Machine-learning estimates, not calculations

We ran ML-estimated HSE06 on the Ag_Hf-Mn_Hf complex in HfO2 (space group Pca21) and found that its binding energy for all-neutral constituents is 0.96 eV.